These calculated values have been blurred a little, so none is exact.

Entry for the Ga/Ge(111) interface: approximate r²SCAN with HSE06 band edges Schottky barrier height for electrons = about 0.48 eV.
Question: For the O_S–N_S center in 2H-WS2 (P63/mmc) (remark: N_S–O_S(0) has its parts in two layers), what is the pair binding energy (positive = bound) for neutral defects in approximate DFT-HSE06? Answer: about -0.15 eV.
According to approximate dielectric-dependent hybrid + SOC, the valence band discontinuity ΔEv (positive if higher in the first layer) for KTaO3/CaHfO3 on KTaO3(001) equals about 0.40 eV.
For diffusion of Be-site Li via Be vacancies in wurtzite BeO (-3 charge state) (remark: The guest and the vacancy have formal charges of one sign, so they may repel, and be kept together only by the definition), the maximum E_saddle among steps that move the dopant at the approximate DFT-HSE06 level of theory is 0.8 eV.
In this work, the Ec − ε(−/0) for the V_O–Si_Zr center in m-ZrO2 at the approximate DFT-HSE06 level is 0.5 eV.
Applied to the amorphous Ti0.50(Si,Ge)0.50 contact to Si0.5Ge0.5 with Ge replaced by Se at film site 2 (neighbouring atoms 5 Ti, 2 Ge and 1 Si, sample 2), approximate r²SCAN (VASP, relaxed) gives the E_seg relative to the bulk as -2.37 eV.
For cobalt in tungsten at 900 K, the approximate DFT-r2SCAN Gibbs energy of GB segregation is -1.48 eV.
